Surrogate-model predictions for possibly hypothetical materials (not first-principles results).

ordered AgTe$_{0.5}$Se$_{0.5}$S [#36], for T = 300 K / ML-r2SCAN+rVV10 / isotopically pure lattice thermal conductivity: 0.4 W/(m K)
Mg$_4$Zn$_3$Ga$_4$ [#10] / ML-r2SCAN / plasma frequency: 7.1 eV
RbRh$_5$S$_8$ [#12] / ML-r2SCAN / electronic permittivity: 15
Ba$_5$ZnIn$_4$ [#123] / ML-r2SCAN / plasma frequency: 3.9 eV